# Properties predicted by machine learning for real and hypothetical materials

Crystal  Space group  Case  Method  Remark  Result
NSnZr2  P6_3/mmc  (10-11) face  ML-DFT (r2SCAN)  -  work function Φ 3.77 eV
glassy (SiO2)0.98(SrO)0.02  -  -  ML-DFT (r2SCAN)  a learned potential made the glass  energy of formation -2.93 eV per atom
Cl3O4PbTl3  P6_3mc  -  ML-r2SCAN+rVV10  -  E_form -1.01 eV per atom
Cu (110) with a LaGaO3 (001) overlayer, fit 2  -  -  ML-r2SCAN+rVV10  this method failed a lab check  work of separation 1.61 J/m²